Estimates for ideal, clean interfaces

When Pnma PdGe(011) on Pm-3m BaZrO3(100) is calculated with ML-predicted r²SCAN+rVV10 (remark: this method failed a lab check: work of separation), the work of separation is 1.03 J/m². We ran ML-predicted r²SCAN+rVV10 on tetragonal MnPd(001) on top of cubic PtAl(110) and found that its work of separation is 3.4 J/m². When orthorhombic Y$_3$TaO$_7$(110) on top of cubic Na$_2$O(111) is calculated with ML-predicted r²SCAN+rVV10, the work of separation is 1.16 J/m². When cubic Mo(110) on top of orthorhombic Cs$_2$Se$_3$(010) is calculated with ML-predicted r²SCAN+rVV10 (remark: this method failed a lab check: work of separation), the work of separation is 1.57 J/m². We ran ML-predicted r²SCAN+rVV10 on rhombohedral Ni$_3$C(01-12) on top of tetragonal AgAlSe$_2$(110) (remark: this method failed a lab check: work of separation) and found that its work of separation is 2.05 J/m². When Pm-3m VIr3(110) on P-4m2 InGaSb2(100) [zincblende (110)] is calculated with ML-predicted r²SCAN+rVV10 (remark: this method failed a lab check: work of separation), the work of separation is 3.01 J/m². When Fm-3m TbAs(100) on Pnma LaYO3(001) is calculated with ML-predicted r²SCAN+rVV10 (remark: this method failed a lab check: work of separation), the work of separation is 1.05 J/m². We ran ML-predicted r²SCAN+rVV10 on cubic CoSi$_2$(110) on top of cubic NdPt$_2$(100) and found that its work of separation is 3.38 J/m². When Fe(110) bonded to Ti-ended Ti$_2$GaC(0001) (211 MAX structure) is calculated with ML-predicted r²SCAN+rVV10 (remark: this method has passed no lab check, and failed one on pairs that react), the work of separation is 4.83 J/m². We ran ML-predicted r²SCAN+rVV10 on orthorhombic Zr$_3$AlN(010) on top of tetragonal MgF$_2$(110) (remark: this method failed a lab check: work of separation) and found that its work of separation is 1.18 J/m². When trigonal SrMg$_2$Sb$_2$(0001) on top of rhombohedral Te$_4$O$_9$(0001) is calculated with ML-predicted r²SCAN+rVV10, the work of separation is 0.93 J/m². We ran ML-predicted r²SCAN+rVV10 on trigonal La$_2$O$_2$S(0001) on top of rhombohedral MgCN$_2$(01-12) and found that its work of separation is 0.65 J/m². We ran ML-predicted r²SCAN+rVV10 on hexagonal Nb$_2$GaC(0001) on top of orthorhombic IrGe(101) and found that its work of separation is 4.73 J/m². When orthorhombic PtSi(011) on top of tetragonal Mo$_2$B(101) is calculated with ML-predicted r²SCAN+rVV10, the work of separation is 3.61 J/m². When hexagonal Tl(10-11) on top of orthorhombic FeB(110) is calculated with ML-predicted r²SCAN+rVV10, the work of separation is 1.34 J/m². We ran ML-predicted r²SCAN+rVV10 on Ir(111) bonded to Si-ended RuSi(111) (caesium chloride structure) (remark: this method has passed no lab check, and failed one on pairs that react) and found that its work of separation is 4.34 J/m². We ran ML-predicted r²SCAN+rVV10 on tetragonal Mn$_2$Au(110) on top of tetragonal CoSn$_2$(100) and found that its work of separation is 1.72 J/m². We ran ML-predicted r²SCAN+rVV10 on cubic Nb(100) on top of rhombohedral SrCN$_2$(01-12) (remark: this method failed a lab check: work of separation) and found that its work of separation is 1.2 J/m². When P-6m2 LiPd(10-10) on P-3m1 Ta2C(0001) is calculated with ML-predicted r²SCAN+rVV10, the work of separation is 4.25 J/m². We ran ML-predicted r²SCAN+rVV10 on Fm-3m TiN(100) on P63/mmc WB2(10-12) and found that its work of separation is 2.61 J/m². When cubic Rh(100) on top of orthorhombic Cr$_3$C$_2$(001) is calculated with ML-predicted r²SCAN+rVV10, the work of separation is 5.86 J/m². We ran ML-predicted r²SCAN+rVV10 on rhombohedral Bi$_2$GeTe$_4$(0001) on top of orthorhombic Ag$_5$SbS$_4$(110) and found that its work of separation is 0.28 J/m². We ran ML-predicted r²SCAN+rVV10 on orthorhombic Nb$_2$C(100) on top of cubic PbS(100) (remark: this method failed a lab check: work of separation) and found that its work of separation is 2.3 J/m². We ran ML-predicted r²SCAN+rVV10 on Fm-3m Ir(100) on Fd-3m ZnFe2O4(100) (remark: this method failed a lab check: work of separation) and found that its work of separation is 2.7 J/m².